Surrogate-model predictions

surrogate r2SCAN+rVV10 predicts that Al(111) in contact with VC(110) (rock salt type) (remark: this method has passed no lab check, and failed one on pairs that react) has an ideal work of separation (W_sep) of 3.64 J m⁻². surrogate r2SCAN+rVV10 gives NiSi(001) covered by Pd₃Sn(110) a separation work of 3.63 J m⁻².